Surrogate-model predictions

ML-HSE06 gives Si on the Hf site beside an Ag_Hf substitution in HfO2 in Pca21 a binding energy (positive if they attract) (Ag_Hf(0) + Si_Hf(+1) → Ag_Hf–Si_Hf(+1)) of 0.86 eV.

ML-estimated HSE06 gives substitutional Ni on the W sublattice paired with P replacing a Se atom in 2H-WSe2 in P63/mmc a binding energy associated with Ni_W(0) + P_Se(-1) → Ni_W–P_Se(-1) of 0.15 eV.

ML-estimated HSE06 predicts that an Y_Zr substitution next to a missing Hf atom in HfZrO4 in Pc (an ordered alloy) has a fixed-charge binding energy (q = +1) of 1.23 eV.

ML-HSE06 gives the Cl_O-N_i pair in B4 ZnO a binding energy (positive if they attract) (Cl_O(+1) + N_i(-1) → Cl_O–N_i(0)) of 0.59 eV.

ML-HSE06 gives Li at a site normally held by Si in the first coordination shell of a single Be atom replacing Si in quartz (SiO2) in P3221 a binding energy (positive if they attract) (Be_Si(0) + Li_Si(+1) → Be_Si–Li_Si(+1)) of 2.83 eV.